Learned estimates of DFT results for real and hypothetical materials (not calculations).

ML-r2SCAN+U run on RbRa3FeO6 [R-3c] finished: in-plane electron effective mass m*ab = 8 m₀
ML-r2SCAN run on Pb2ScO3F [I4mm] finished: in-plane electron effective mass m*ab = 0.4 m₀
ML-r2SCAN run on Rb3Ag5F8 [R-3m] finished: in-plane electron effective mass m*ab = 0.5 m₀
ML-r2SCAN run on trigonal lithium hexafluorozirconate finished: in-plane electron effective mass m*ab = 11 m₀
ML-r2SCAN+U+rVV10 run on SrHfBr6 [P-31m] finished: in-plane electron effective mass m*ab = 4 m₀
ML-r2SCAN run on LiCO [I4/mmm] finished: in-plane electron effective mass m*ab = 1.2 m₀
ML-r2SCAN+rVV10 run on K2PtH4 [I4/mmm] finished: in-plane electron effective mass m*ab = 0.7 m₀
ML-r2SCAN+rVV10 run on Ag2InGaSe4 [I-4] finished: in-plane electron effective mass m*ab = 0.09 m₀